* ML ZrS2 in contact with WSi2(110): ML-r²SCAN+rVV10 with HSE06 band edges (remark: this method failed a lab check) electron barrier 0.38 eV
* ML antimonene in contact with Pd(111): ML-r²SCAN+rVV10 with HSE06 band edges (remark: this method failed a lab check) electron barrier 1.01 eV
* monolayer SnO on Al(110): ML-r²SCAN+rVV10 with HSE06 band edges (remark: this method failed a lab check) electron barrier 1.63 eV
* ML GeSe in contact with Cr(110): ML-r²SCAN+rVV10 with HSE06 band edges (remark: this method failed a lab check) electron barrier 1.04 eV
* monolayer HfSe2 on NiTe2: ML-r²SCAN+rVV10 with HSE06 band edges (remark: this method failed a lab check) electron barrier 0.25 eV
* monolayer BiOI on 1T-TaSe2: ML-r²SCAN+rVV10 with HSE06 band edges (remark: this method failed a lab check) electron barrier 0.20 eV
* monolayer WSi2N4 on RhTe2: ML-r²SCAN+rVV10 with HSE06 band edges (remark: this method failed a lab check) electron barrier 2.03 eV
* ML PdSe2 in contact with Al(110): ML-r²SCAN+rVV10 with HSE06 band edges (remark: this method failed a lab check) electron barrier 0.87 eV
* ML MoSi2N4 in contact with NbS2: ML-r²SCAN+rVV10 with HSE06 band edges (remark: this method failed a lab check) electron barrier 2.00 eV
* ML α-In2Se3 (octahedral In down) in contact with Os(0001): ML-r²SCAN+rVV10 with HSE06 band edges (remark: this method failed a lab check) electron barrier -0.21 eV
* ML antimonene in contact with TaC(100): ML-r²SCAN+rVV10 with HSE06 band edges (remark: this method failed a lab check) electron barrier 0.45 eV
* monolayer MoSi2N4 on Td-WTe2: ML-r²SCAN+rVV10 with HSE06 band edges (remark: this method failed a lab check) electron barrier 0.95 eV